Rough figures, taken from calculations and perturbed at random.

Density functional theory with approximate r2SCAN+rVV10 puts the unrelaxed work of separation for Bi2Se3 monolayer contacted by Os(0001) (remark: the sheet didn't stay whole) at 3.02 J/m².
With exchange and correlation described by approximate r²SCAN, the unrelaxed work of separation for largely disordered Al3Zr on amorphous HfO2 (remark: a learned potential made the glass) is 2.72 J/m².
Approximate r2SCAN+rVV10 puts the unrelaxed work of separation for MoS2 monolayer contacted by Tl(10-10) at about 0.36 J/m².
In the case of phosphorene monolayer contacted by W(110) (remark: the sheet didn't stay whole), the unrelaxed work of separation from approximate r2SCAN+rVV10 is about 4.57 J/m².
